# Estimates from a network trained on simulations for materials that may not exist

ML-r²SCAN with spin–orbit coupling run on Tl₇ScK₂ICl₁₁ in No. 216 finished: CB spin-splitting coefficient α = 0.2920 eV Å
ML-r2SCAN meta-GGA run on PtMgF₆ in No. 148, at 300 K finished: lattice thermal conductivity = 9.9 W/(m·K)
ML-r2SCAN meta-GGA run on Pt₃Y₄Sb₁₆ in No. 42 finished: √⟨v_F²⟩ = 4.53 ×10⁵ m/s
ML-r²SCAN+rVV10 with HSE06 band edges run on P4/nmm PaAs₂(001)/I4/mmm Ba₃In₂O₆(001) (remark: this method failed a lab check) finished: EF − Ev at the interface = 2.28 eV
ML-r2SCAN meta-GGA run on TiSc₂S₅ in No. 36 finished: hole-polaron mass m_pol = 0.70 m_0
ML-HSE06 hybrid DFT run on Sr3Mg2Ag2P4 in P-3m1 finished: n_max − n_min = 0.260
ML-r²SCAN shifted to the HSE06 gap run on NbAgF₆ in No. 12 finished: direct optical absorption coefficient α at λ = 589 nm = 0.0 per μm
ML-r2SCAN meta-GGA run on amorphous Zr39W61 (remark: a learned potential made the glass) finished: mean bond length = 3.019 Å